Surrogate-model predictions

| formula | functional | remark | work of separation [J/m²] |
|---|---|---|---|
| MgPd(111) (Pm-3m)/MgB2(10-11) (P6/mmm) junction | ML-r²SCAN+rVV10 | - | 2.5 |
| ZrTe(10-10) (P-6m2)/Cu3TaSe4(100) (P-43m) junction | ML-r²SCAN+rVV10 | this method failed a lab check: work of separation | 0.6 |
| SrCaSi(001) (Pnma)/Ba2NF(10-14) (R-3m) junction | ML-r²SCAN+rVV10 | - | 0.8 |
| Ru(10-10) (P63/mmc)/BiTi8O7(010) (Cmmm) junction | ML-r²SCAN+rVV10 | - | 3.7 |
| LaZn(100) (Pm-3m)/Cu2MgSiS4(010) (Pmn21) junction | ML-r²SCAN+rVV10 | this method failed a lab check: work of separation | 1.5 |
| ZnSiN2(100) (Pna21)/CaMoO4(101) (I41/a) junction | ML-r²SCAN+rVV10 | - | 1.2 |
| Ti3Se4(11-20) (P63/m)/TiSi2(001) (Cmcm) junction | ML-r²SCAN+rVV10 | - | 0.9 |
| Fm-3m Ag(100) on Pnnm InS(100) | ML-r²SCAN+rVV10 | this method failed a lab check: work of separation | 0.7 |
| NbGe2(0001) (P6222)/TiC(100) (Fm-3m) junction | ML-r²SCAN+rVV10 | - | 2.3 |
| VH2(111) (Fm-3m)/Os(10-10) (P63/mmc) junction | ML-r²SCAN+rVV10 | - | 4.2 |
| Al(001)/zircon-type HfSiO4(100) | ML-r²SCAN+rVV10 | this method failed a lab check: a work of adhesion's change between two substrates | 0.8 |
| Co2MnGe(110) (Fm-3m)/Sr3Ti2O7(001) (I4/mmm) junction | ML-r²SCAN+rVV10 | this method failed a lab check: work of separation | 1.3 |